Machine-learning estimates, not calculations

Task: estimate the surrogate r2SCAN result for C_As–V_As pair, q = -2 in GaAs [F-43m] (zinc-blende).
Answer: migration barrier 2.73 eV

Q: What does estimated HSE06 give for a complex of Ni substituting for Hf and an extra, interstitial C atom in m-HfO2 (remark: shallow levels aren't counted)?
A: The thermodynamic +2/0 level above the valence band is 3.26 eV.

Task: estimate the estimated HSE06 result for beryllium in place of one titanium atom next to calcium substituting for titanium in anatase TiO2.
Answer: binding energy of the -4 complex -0.12 eV

Task: estimate the ML-estimated r2SCAN result for vanadium hopping between interstitial positions in rutile GeO₂ (2+ charge state).
Answer: migration barrier 1.21 eV